Estimates for ideal, clean interfaces

Formula & Theory & Remark & Ideal work of separation [J/m^2] \\
\hline
tetragonal HgCdTe$_2$ (112) [zincblende (110)] deposited on cubic ZnS (110) & ML-predicted r2SCAN+rVV10 & - & 0.3 \\
CaF2-type NiSi$_2$ (110) deposited on cubic antiperovskite K$_3$OI (110) & ML-predicted r2SCAN+rVV10 & this method failed a lab check: work of separation & 0.47 \\